Machine-learning estimates, not calculations

{"formula": "I4/mmm Y2BiO2(001) on Pnma La2TiO5(100)", "xc": "estimated r2SCAN+rVV10", "remark": "this method failed a lab check: work of separation", "W_sep [J m-2]": 1.85}
{"formula": "Pnma SrNbO₃(100)/Im3̄m V(110)", "xc": "estimated r2SCAN+rVV10", "W_sep [J m-2]": 2.88}
{"formula": "R3c Ag₃AsS₃(112̄0)/R3̄m MgAl₂Se₄(0001)", "xc": "estimated r2SCAN+rVV10", "W_sep [J m-2]": 0.25}
{"formula": "P6₃/mmc AuSn(101̄0)/C2/m Y₂Si₂O₇(010)", "xc": "estimated r2SCAN+rVV10", "remark": "this method failed a lab check: work of separation", "W_sep [J m-2]": 0.83}
{"formula": "Y(0001) on LaScO3(010) (orthorhombic perovskite structure)", "xc": "estimated r2SCAN+rVV10", "remark": "this method failed a lab check: a work of adhesion's change between two substrates", "W_sep [J m-2]": 2.31}
{"formula": "P4̄2₁m BaTe₃(100)/Pnma GeSe(100)", "xc": "estimated r2SCAN+rVV10", "W_sep [J m-2]": 0.24}
{"formula": "Ba(110) in contact with Ta₂Si(101)", "xc": "estimated r2SCAN+rVV10", "remark": "this method has passed no lab check, and failed one on pairs that react", "W_sep [J m-2]": 1.73}
{"formula": "I4/mcm RbN₃(101)/P6₃mc AlN(101̄0)", "xc": "estimated r2SCAN+rVV10", "W_sep [J m-2]": 0.93}